Surrogate-model predictions

| compound | theory | work of separation [J/m2] |
|---|---|---|
| hexagonal MnAs (10-10)/tetragonal CrO2 (110) interface | ML-predicted r2SCAN+rVV10 | 1.21 |
| cubic LaSe (100)/B2 TbMg (110) interface | ML-predicted r2SCAN+rVV10 | 1.04 |